At the ML-DFT-r2SCAN level, MnPd (P4/mmm, No. 123) shows a plasma frequency of 2.65 eV.

According to ML-DFT-r2SCAN, SrTi3N4 (P63/mmc) has a plasma frequency of 3.83 eV.